Estimates, from a fitted model

Table. ML-estimated fundamental band gap [electron volts].
CsNd$_5$S$_8$ = 2.4
H12S24Si6Zn6 = 4.2
Ba$_{4.5}$Ca$_{0.5}$VN$_5$ = 1.5
Ir$_{0.201}$Rh$_{0.469}$Se$_2$ = 0.64
Ag$_2$ZnGe$_{0.85}$Si$_{0.15}$Se$_4$ = 1.7
Ca$_2$CoO$_4$ = 1.0
Al3Fe2AgO8 = 2.2
OSi = 3.0
Co$_3$GeInS$_2$ = 0.39
Al$_{0.5}$Ga$_{0.5}$Se = 2.2
Sn$_{0.02}$Pb$_{0.98}$Se = 0.18
Na$_{0.18}$K$_{0.82}$AsSe$_2$ = 1.9
GeMgTe$_2$ = 0.9
Ba2GaWO6 = 1.7
YSeB$_{0.99}$Ga$_{0.01}$O$_2$ = 3.4
Li$_{0.6}$Na$_{0.4}$VCuO$_4$ = 2.1
CaNaAlSe$_3$ = 3.4
RuSi$_3$Sb$_{2.97}$Te$_{0.03}$ (space group No. 4) = 0.9
Pr$_{0.39}$Y$_{0.61}$FeO$_3$ = 2.0
Sm$_2$CdS$_4$ = 2.4
Cs$_2$LiScBr$_6$ = 4.6
Li2Al0.03S0.97O4 = 8.1
Zn4InAgSe6 = 1.8
Cs2AgBiBr2.8I3.2 = 2.1
Cs$_2$Hg$_3$Sn$_2$Se$_8$ (space group No. 2) = 1.9
Ba$_2$GaBiO$_6$ = 1.7
RbSm0.99Dy0.01GeSe4 = 2.2
MgCdGeSe4 = 2.3
Na0.59K0.41Ag2PS4 = 2.9
Eu$_2$GdInS$_5$ = 1.8
VZnAgO$_4$ = 2.4
HgSbS3 = 1.9